According to ML-r2SCAN+rVV10, the InZn4Na3F12(001) surface in Pm, #6 has an ionization energy of 5.86 eV.

According to ML-r2SCAN+rVV10, the Nb2Sr5O10(-111) surface in P1, #1 has an ionization energy of 4.39 eV.

According to ML-r2SCAN+rVV10, the Be3ZnTe4(11-20) surface in P3m1, #156 has an ionization energy of 5.44 eV.

At the ML-DFT (r2SCAN) level, the Al7BeBP2O18(010) surface in Pc, #7 shows an ionization energy of 7.08 eV.

According to ML-DFT (r2SCAN), the Sc2AgNaSe4(10-17) surface in R-3m, #166 has an ionization energy of 5.28 eV.

According to ML-r2SCAN+rVV10, the Hg2Mg2Ge15Te7O12(011) surface in P1, #1 has an ionization energy of 5.17 eV.

According to ML-DFT (r2SCAN), the (102) surface of In2Al3P3S3 in P212121 has an ionization energy of 5.94 eV.

At the ML-r2SCAN+rVV10 level, the ZrCdAs2(110) surface in I-42d, #122 shows an ionization energy of 5.23 eV.

According to ML-DFT (r2SCAN), the Mo3VO11F(010) surface in Pc, #7 has an ionization energy of 8.59 eV.

At the ML-DFT (r2SCAN) level, the Zn5B3O9Cl(011) surface in C2221, #20 shows an ionization energy of 7.01 eV.

According to ML-DFT (r2SCAN), the (10-14) surface of BeMgSe2 in R-3m has an ionization energy of 5.51 eV.

At the ML-DFT (r2SCAN) level, the Gd2SiSe5(100) surface in P21/c, #14 shows an ionization energy of 5.74 eV.

At the ML-r2SCAN+U level, the Rh3Cr2TaO10(100) surface in P2/m, #10 shows an ionization energy of 5.23 eV.

According to ML-r2SCAN+rVV10, the K2Zn3Se4O12(131) surface in C2/c, #15 has an ionization energy of 6.09 eV.

According to ML-DFT (r2SCAN), the MgAg2O2(100) surface in P41212, #92 has an ionization energy of 5.13 eV.

At the ML-r2SCAN+rVV10 level, the (001) surface of Mg2SeS in P-4m2 shows an ionization energy of 6.50 eV.

At the ML-r2SCAN+rVV10 level, the BaSb2S4(010) surface in Cc, #9 shows an ionization energy of 5.25 eV.

At the ML-r2SCAN+U+rVV10 level, the (121) surface of CdHfGeO4 in Imma shows an ionization energy of 5.29 eV.

According to ML-DFT (r2SCAN), the Al2PI2Br(110) surface in I-42d, #122 has an ionization energy of 6.20 eV.

According to ML-DFT (r2SCAN), the γ-CaSO4(10-12) surface in P6422, #181 has an ionization energy of 7.18 eV.

At the ML-DFT (r2SCAN) level, the Na2KPO4(110) surface in P-421c, #114 shows an ionization energy of 4.41 eV.

According to ML-DFT (r2SCAN), the MoSnYLiO6(101) surface in I-42m, #121 has an ionization energy of 4.38 eV.

At the ML-DFT (r2SCAN) level, the (101) surface of Ca2BeSi2O7 in P42/mnm shows an ionization energy of 6.19 eV.

At the ML-DFT (r2SCAN) level, the Ba3Si2O7(001) surface in I4/mmm, #139 shows an ionization energy of 2.71 eV.

At the ML-DFT (r2SCAN) level, the Cu2CaSrO4(107) surface in I4/mmm, #139 shows an ionization energy of 4.40 eV.

At the ML-DFT (r2SCAN) level, the Be2Li2AsP(11-1) surface in P-1, #2 shows an ionization energy of 4.16 eV.

According to ML-DFT (r2SCAN), the (021) surface of AlZrNbO6 in Pbcn has an ionization energy of 7.34 eV.

According to ML-DFT (r2SCAN), the NbNa2RbO4(10-1) surface in P21/m, #11 has an ionization energy of 4.80 eV.

According to ML-DFT (r2SCAN), the Ti3ZrHfO10(101) surface in I41/a, #88 has an ionization energy of 7.37 eV.

According to ML-r2SCAN+rVV10, the BiC6O4N6H4(101) surface in P21/c, #14 has an ionization energy of 6.96 eV.

According to ML-DFT (r2SCAN), the ZrHfO4(100) surface in P21, #4 has an ionization energy of 7.46 eV.

According to ML-r2SCAN+U+rVV10, the V2MgTe2O12(100) surface in C2/c, #15 has an ionization energy of 8.61 eV.